Machine-learning estimates, not calculations

[ML-estimated r2SCAN+rVV10] cubic LaPd3 (100)/monoclinic Ir4Si5 (001) interface: W_sep = 4.06 J m⁻²
[ML-estimated r2SCAN+rVV10] P42/mmc PtS(112) on R-3m RbSmS2(11-20): W_sep = 1.05 J m⁻²
[ML-estimated r2SCAN+rVV10] I41/amd CaCrO4(100) on P63/mmc SrIn2P2(0001): W_sep = 0.9 J m⁻²
[ML-estimated r2SCAN+rVV10] Pnnm RuAs2(101) on R-3m CuCrO2(1-102): W_sep = 1.31 J m⁻²
[ML-estimated r2SCAN+rVV10] Fe(110) on BaO-ended BaZrO3(001) (cubic perovskite structure) (remark: this method failed a lab check: a work of adhesion's change between two substrates): W_sep = 1.16 J m⁻²
[ML-estimated r2SCAN+rVV10] Pa-3 MgTe2(110) on Cmc21 BaZnF4(010): W_sep = 0.4 J m⁻²
[ML-estimated r2SCAN+rVV10] Cd(0001) on NaCl(110) (rock salt structure) (remark: this method failed a lab check: a work of adhesion's change between two substrates): W_sep = 0.34 J m⁻²
[ML-estimated r2SCAN+rVV10] tetragonal NbTe4 (111)/cubic HfW2 (111) interface: W_sep = 3.29 J m⁻²
[ML-estimated r2SCAN+rVV10] cubic ZrIr3 (100)/orthorhombic Sr3Sn2O7 (100) interface (remark: this method failed a lab check: work of separation): W_sep = 2.28 J m⁻²
[ML-estimated r2SCAN+rVV10] hexagonal La (0001)/trigonal NiTe2 (0001) interface: W_sep = 2.39 J m⁻²
[ML-estimated r2SCAN+rVV10] Y (0001) coating on C49-structured TiSi2 (001) (remark: this method has passed no lab check, and failed one on pairs that react): W_sep = 2.99 J m⁻²
[ML-estimated r2SCAN+rVV10] NiAl(110) on CdF2(110) (fluorite structure) (remark: this method failed a lab check: a work of adhesion's change between two substrates): W_sep = 1.42 J m⁻²
[ML-estimated r2SCAN+rVV10] P-AuBr (001)/zinc-blende ZnTe (110) interface: W_sep = 0.19 J m⁻²
[ML-estimated r2SCAN+rVV10] zinc-blende ZnTe (110)/orthorhombic SrZnO2 (001) interface: W_sep = 1.17 J m⁻²
[ML-estimated r2SCAN+rVV10] cubic LuRh2 (100)/orthorhombic Nb5B6 (010) interface: W_sep = 4.84 J m⁻²
[ML-estimated r2SCAN+rVV10] CsCl-type NdCd (100)/β-Ta2N (10-10) interface: W_sep = 3.18 J m⁻²
[ML-estimated r2SCAN+rVV10] trigonal Ti2O (10-10)/orthorhombic Pd2B (010) interface: W_sep = 4.27 J m⁻²
[ML-estimated r2SCAN+rVV10] bcc W (111)/cubic CaTe (100) interface (remark: this method failed a lab check: work of separation): W_sep = 1.31 J m⁻²
[ML-estimated r2SCAN+rVV10] cubic PdCu3 (111)/413 MAX phase AlTi4N3 (0001) interface: W_sep = 4.48 J m⁻²
[ML-estimated r2SCAN+rVV10] P63/mmc Pt2B(10-10) on P63/mmc V2AlC(0001): W_sep = 5.18 J m⁻²
[ML-estimated r2SCAN+rVV10] antifluorite Ir2P (110)/tetragonal Cu2HgGeS4 (103) interface (remark: this method failed a lab check: work of separation): W_sep = 1.57 J m⁻²
[ML-estimated r2SCAN+rVV10] L12 VIr3 (100)/tetragonal TiAl3 (001) interface: W_sep = 6.5 J m⁻²
[ML-estimated r2SCAN+rVV10] tetragonal Nb5Se4 (100)/tetragonal Y2BiO2 (101) interface: W_sep = 0.42 J m⁻²
[ML-estimated r2SCAN+rVV10] P-4m2 Ga2AsP(100) [zincblende (110)] on R-3m KLaO2(10-14): W_sep = 0.7 J m⁻²